| formula | symmetry | method | interband part of Im ε(ω) at a photon energy of 1 eV |
|---|---|---|---|
| AcLu9In3BiAu10 | Pm | ML-r²SCAN | 33.7 |
| Sc6N2SSe3 | C2/m | ML-r²SCAN | 14.2 |